According to ML-r2SCAN meta-GGA, Ca₃MgV₃Rh₉ in I4̄2d has a bulk modulus B of 142 GPa. At the ML-r2SCAN+rVV10 level, the 1L-GeS/ZrSiTe interface shows an ideal work of separation (unrelaxed) of 0.3 J m⁻². According to ML-r2SCAN meta-GGA, Sr₇Li₂Ca₇Sn₁₄O₄₃ in P1̄ (calculated at 300 K) has an isotopically pure κph of 4 W/(m K). According to ML-r2SCAN meta-GGA, Ti₄Mn₄Ga₂Ni in P1 has a heat of formation of -0.3 eV/atom. According to ML-r2SCAN+U, the (001) surface plane of Cs₆Ni₅F₁₆ in Cmce has a γ_surf of 0.3 J m⁻². According to ML-r2SCAN meta-GGA, amorphous Fe32P41Co27 (remark: a learned potential made the glass) has a volumetric mass density of 6.6 g/cc. At the ML-r2SCAN meta-GGA level, Pd3Sn on InGaP2(001) shows an interfacial energy of 0.5 J m⁻². At the ML-r2SCAN+U+rVV10 level, Hf2O5 in Pmmn (remark: without LO-TO splitting) shows a highest-frequency Γ mode without LO–TO splitting of 973 cm-1.